Approximate values from a learned model for possibly hypothetical materials:

When InSb(110) (F-43m) covered by CuMnAs(001) (P4/nmm) is calculated with ML-r2SCAN+rVV10 with HSE06 band edges (remark: this method failed a lab check), the Φ_Bp is 0.32 eV. We ran ML-DFT (r2SCAN) on Zn3Ga2Cu15Ni36Ir24 [Imm2] and found that its elastic stiffness C13 is 175 GPa. When Ca3La3Y5Lu5 [P63/mmc, No. 194] is calculated with ML-DFT (r2SCAN), the visible light transmittance of a 10 nm film is 28.1 %. We ran ML-DFT (r2SCAN) on CaNi5In [R-3m, No. 166] and found that its elastic stiffness C33 is 234 GPa. When C14H12BrVO2 [P-1, No. 2] is calculated with ML-r2SCAN+rVV10, the density-of-states mass m_d* for holes is 13.2 m_0. When Mg3SbN [Pm-3m] is calculated with ML-r2SCAN, of the electrons alone, at long wavelengths, the birefringence is 0.000. We ran ML-r2SCAN+rVV10 on Sr2Au4InBi3 [P-4m2, No. 115] and found that its optical absorption per unit volume of a small spherical particle in water between 700 and 1350 nm is 6.07 μm²/μm³. We ran ML-DFT (r2SCAN) on ZrNb2Fe6Sn2C3 [Pm] and found that its product of electrical resistivity ρ and carrier mean free path λ is 36.6 ×10⁻¹⁶ Ω m². When Te substituting for Sb in ordered AlSb0.5As0.5 [P-4m2, No. 115] (at the chemical potential limit most favorable to the defect) is calculated with ML-r2SCAN+rVV10 with HSE06 band edges (remark: further charges may be stable), the E_form at the VBM (q = +1) is -0.45 eV. When ordered MgSb0.5P1.5 [Cmc21, No. 36] is calculated with ML-hybrid DFT (HSE06), the net magnetic moment μ is 0.000 μ_B/atom. We ran ML-r2SCAN+U shifted to the HSE06 gap on Hf2V2BiSO11 [P42nm, No. 102] and found that its birefringence Δn at 589 nm is 0.146. We ran ML-hybrid DFT (HSE06) on a (110) slab of Sr2CaSb2 [Ibam, No. 72] (from the bulk band edges) and found that its conduction band minimum below the vacuum level is 1.66 eV. When Ba2MnZrS5 [Pna21, No. 33] is calculated with ML-DFT (r2SCAN), the energy offset of the next same-spin conduction band is 0.08 eV. When CaYCo2Si4 [I4, No. 79] is calculated with ML-DFT (r2SCAN), the largest atomic magnetic moment is 0.46 μB. We ran ML-r2SCAN+rVV10 on P5Se5S2 [C2/m, No. 12] and found that its imaginary permittivity ε″ at 633 nm is 9.1. We ran ML-r2SCAN shifted to the HSE06 gap on KYSeO3 [P-3m1, No. 164] and found that its Δn (long-wavelength limit) is 0.141. When CaFe2Al9 [P6/mmm] is calculated with ML-DFT (r2SCAN), the worst-axis ρ_0λ is 41.4 ×10⁻¹⁶ Ω m². When In2Ge2S3 [Cm, No. 8] is calculated with ML-r2SCAN+rVV10 and r2SCAN, the ⟨ħω_LO⟩ is 24.5 meV. We ran ML-r2SCAN+rVV10 on Li3V4Ag9Te16 [P-43m, No. 215] and found that its energy spacing of the two uppermost valence bands is 0.004 eV. When HfZrPdAg [P4mm, No. 99] is calculated with ML-DFT (r2SCAN) (remark: probably metallic, and in good metals electrons carry most of the heat), the minimum lattice thermal conductivity is 0.720 W/(m K). When TlLiCeBr6 [P-31c, No. 163] is calculated with ML-hybrid DFT (HSE06), the predicted direct gap E_g,dir with spin-orbit coupling included is 1.56 eV. When ordered Sn2.5Ge2.5TeO4 [I4, No. 79] is calculated with ML-r2SCAN+rVV10, the effective mass of electrons in the (001) plane is 0.60 m_0. When Y2NpO5(OH) [P21] is calculated with ML-hybrid DFT (HSE06), the density is 6.54 g/cc. When CsPuI4 [P21/c, No. 14] is calculated with ML-r2SCAN+rVV10, the predicted E_g (direct) is 0.99 eV. We ran ML-r2SCAN+rVV10 on C10H18Fe2N4O10 [P-1, No. 2] and found that its predicted slope of the minimum direct gap vs. ln(V/V_0) is 0.28 eV. When Li3AgZn2In2Al2Se10 [P1] is calculated with ML-hybrid DFT (HSE06), the predicted E_g (direct) is 2.47 eV. When Sc8Ag3Ir2 [P2/m, No. 10] is calculated with ML-DFT (r2SCAN), the E_coh is 4.70 eV per atom. We ran ML-DFT (r2SCAN) on CaEr2Si2 [P2/c] and found that its interband contribution to ε_2 at 5 eV is 7.60. We ran ML-hybrid DFT (HSE06) on SrSe3O9 [P21] and found that its electronic polarizability is 18.0 Å³ per formula unit. We ran ML-DFT (r2SCAN) on MgLu2O4 [Fd-3m, No. 227] and found that its polaronic hole mass is 6.4 m_0. When Mg4Mn3Al8PtO24 [P42mc, No. 105] is calculated with ML-r2SCAN+U and HSE06, the sum of IR intensities is 28860 km/mol. We ran ML-DFT (r2SCAN) on Ca2ZnSiS5 [Cmc21, No. 36] and found that its formation energy E_f calculated with spin–orbit coupling (SOC) is -1.49 eV per atom.